Estimated by a model fitted to DFT

compound & space group & system & method & remark & result \\
\hline
beta-Ga2O3 & C2/m & Ag_Ga substitutional defect as a nearest neighbour of one Li atom in place of a host Ga atom & surrogate HSE06 & shallow levels aren't counted & thermodynamic +1/0 level above the valence band 0.92 eV \\
monoclinic HfO2 & P21/c & Zr on Hf's site next to interstitial vanadium (V, which isn't a vacancy) & ML-predicted DFT-HSE06 & - & binding energy of the complex (neutral pair from neutral constituents, positive = bound) 0.12 eV \\
SiGe, ordered as zinc blende (the real alloy is random) & - & interstitial La atoms with charge +1 & ML-estimated r2SCAN & - & rate-limiting migration barrier 1.78 eV \\
2H-WS2 & P63/mmc & Ga_W-Sn_W pair & ML-HSE06 & - & binding energy (positive if they attract) (Ga_W(-1) + Sn_W(-1) → Ga_W–Sn_W(-2)) -0.14 eV \\
cubic ZnSe & - & Si on Zn's site next to Y on Zn's site & surrogate HSE06 & shallow levels aren't counted & +3/+1 thermodynamic level below the CBM 0.83 eV \\
ZrO2 & P21/c & W interstitial in charge state +3, monoclinic & surrogate HSE06 & - & hopping barrier for long-range diffusion 2.72 eV \\
alpha-quartz GeO2 & - & Al at a site normally held by Ge and Zn substituting for Ge side by side & estimated HSE06 & shallow levels aren't counted & +2/+1 thermodynamic level below the CBM 5.43 eV \\
Si3N4 & P63/m & interstitial Sb diffusion, β-phase, charge +1 & ML-estimated HSE06 & - & rate-limiting migration barrier 0.12 eV \\
alpha-quartz SiO2 & P3221 & one Mg atom in place of a host Si atom and Zn at a site normally held by Si on neighbouring sites & ML-estimated HSE06 & - & binding energy at E_F = mid-gap -1.12 eV \\
4H-SiC & - & Fe_i interstitial paired with a H_i interstitial & surrogate HSE06 & shallow levels aren't counted & E(0/-1) − E_VBM 2.97 eV \\
wurtzite ZnO & P63mc & Y on Zn's site next to interstitial Cu & ML-HSE06 & - & binding energy for Y_Zn(+1) + Cu_i(+1) → Y_Zn–Cu_i(+2) -0.38 eV \\
c-BN & - & C_B-F_i pair & ML-predicted HSE06 & shallow levels aren't counted & energy of the +1/0 transition below the conduction band bottom 5.19 eV \\